| crystal | space group | case | functional | remark | result |
|---|---|---|---|---|---|
| Cu-MOF-74 (C8H2Cu2O6) | - | carriers: electrons | ML-HSE06 with spin-orbit coupling where it matters, over all directions | - | conduction-band effective mass 4.9 m_e |
| Nb2MoTe4 (niobium molybdenum telluride) | P2_1/m | - | ML-r2SCAN+rVV10 | - | heat of formation -0.42 eV atom⁻¹ |
| crystalline TcCa on an Al2O3 substrate | - | - | ML-DFT-r2SCAN | a learned potential made the glass; this method failed a lab check | effective work function 3.24 eV |
| tetragonal CoPt (101)/cubic ZnTe (110) interface | - | - | ML-r2SCAN+rVV10 | this method failed a lab check | work per unit area to separate the interface into two free surfaces 1.48 J/m^2 |
| zinc gallium selenide (ZnGa2Se4) | I-4 | Si incorporated on the Ga sublattice (Si_Ga), in the growth that favours it most | ML-r2SCAN with HSE06 band edges | further charges may be stable | formation energy (EF = Eg/2) 0.30 eV |
| Cu2CdSnTe3S | Cm | I incorporated on the Te sublattice (I_Te), in the growth that favours it most | ML-r2SCAN+rVV10 with HSE06 band edges | further charges may be stable | formation energy (EF = Eg/2) 0.88 eV |
| body-centered cubic aluminum | - | Mg as a dilute alloying solute | ML-DFT-r2SCAN | - | solution energy relative to the elemental solute 0.29 eV |
| indium sulfoiodide (InSI) | Pmmn | (001) face | ML-r2SCAN+rVV10 | - | ionization potential (IP) 6.54 eV |
| AgMg (110) bonded to baddeleyite-type ZrO2 (001) | - | - | ML-r2SCAN+rVV10 with HSE06 band edges | - | n-SBH 0.84 eV |
| Sn9Se91 glass (at.%) | - | - | ML-r2SCAN+rVV10 | a learned potential made the glass | ΔE_form 0.00 eV atom⁻¹ |
| amorphous Zn39Ga24Sn21W16 oxide | - | - | ML-r2SCAN+rVV10 | a learned potential made the glass | Young's modulus E 90 GPa |
| UNb2Ru6O18 | P4/mmm | - | ML-DFT-r2SCAN | - | incompressibility 257 GPa |
| Na2BiAcF8 | Pmmm | - | ML-DFT-r2SCAN | - | conduction-band effective mass 1.27 m_e |
| LiFeGeAs2O9 | P-1 | - | ML-DFT-HSE06 | - | estimated energy band gap 4.08 eV |
| P41212 SiO2(100) on Fm-3m ThO2(110) | - | - | ML-r2SCAN+rVV10 with HSE06 band edges | - | barrier height for holes going from SiO2 to ThO2 -0.50 eV |
| Cu2Al2TeSe3 | C2 | N incorporated on the Se sublattice (N_Se) | ML-DFT-HSE06 | further charges may be stable | (0/-1) acceptor level above the valence band 0.09 eV |